{"formula": "MnTa3(PO4)6", "sg": "P1", "xc": "ML-r²SCAN+U", "electron band mass [m_e]": 6.9}
{"formula": "Mg", "sg": "R-3m", "case": "dilute Al solute", "xc": "ML-r²SCAN+rVV10", "heat of solution ΔH_sol from the pure element [eV]": 0.03}
{"formula": "Ir7PtB8F", "sg": "Pmmn", "case": "(001) surface plane", "xc": "an ML model of the study of adsorption in HSE06+D4 (starting from r²SCAN's structures)", "HSE06-D4 Ead of S [eV]": -0.92}
{"formula": "TeMo2O7(O3)", "sg": "P2_1/m", "xc": "ML-r²SCAN+rVV10", "effective mass (holes) [m_e]": 4.6}
{"formula": "In2Se", "sg": "P4/mbm", "xc": "ML-r²SCAN+D4", "K0 [GPa]": 33.1}
{"formula": "Rb2W3Ca3As3Se3", "sg": "P-6", "xc": "ML-DFT-r2SCAN", "G [GPa]": 24.9}
{"formula": "amorphous Si74Mg22Zr4 oxynitride with 39% N", "xc": "ML-DFT-HSE06", "remark": "a learned potential made the glass", "estimated Eg including tail states [eV]": 3.93}
{"formula": "Ba3Rh", "sg": "Cmcm", "case": "(001) surface", "xc": "ML-DFT-r2SCAN", "surface energy [J/m^2]": 0.31}
{"formula": "amorphous SiO2/HfO2 interface modified by an oxide layer of 75 at.% Na and 25 at.% Be on a cation basis", "xc": "ML-DFT-r2SCAN", "remark": "a learned potential made the glass; this method failed a lab check; the HfO2 is largely crystalline", "ΔVth [V]": -1.317}
{"formula": "film of FeP2 (001) on Nb2O5 (100)", "xc": "ML-r²SCAN+rVV10 with HSE06 band edges", "valence band discontinuity ΔEv (positive if higher in FeP2) [eV]": 2.77}
{"formula": "RaCu2S2", "sg": "I4/mmm", "xc": "ML-HSEsol", "total (electronic + ionic) dielectric constant": 18.1}
{"formula": "Na3La5Ag2Te6Se4", "sg": "C2/c", "xc": "ML-r²SCAN+rVV10", "remark": "without LO-TO splitting", "highest Γ-point phonon frequency [1/cm]": 185}
{"formula": "NZP-type SrZr4(PO4)6", "case": "neodymium substitutional on strontium", "xc": "ML-DD-RSH-CAM", "remark": "further charges may be stable; 4f levels left out", "ε(-/0) − Ev [eV]": 7.68}
{"formula": "Ca2InNb3O10", "sg": "P2_1", "xc": "ML-DFT-r2SCAN", "estimated band gap Eg [eV]": 1.23}
{"formula": "S7Te", "sg": "Fm-3m", "xc": "ML-DFT-HSE06", "E_f [eV per atom]": 0.13}
{"formula": "I-42d CdSnP2(110) on I4/m CsAgO(110)", "xc": "ML-r²SCAN+rVV10 with HSE06 band edges", "valence band discontinuity ΔEv (positive if higher in CdSnP2) [eV]": 0.71}